Task: estimate the ML-r²SCAN+rVV10 result for the (100) surface of PSBr2H (P21/c).
Answer: ionisation energy 6.62 eV

Q: What does ML-r²SCAN+rVV10 give for the (11-2) surface plane of Ca3TiO5 (C2/m)?
A: The ionisation energy is 4.86 eV.